- triclinic C$_8$H$_7$F$_3$O$_4$ (P-1, no. 2): ML-r2SCAN+rVV10 modulus of rigidity 6.8 GPa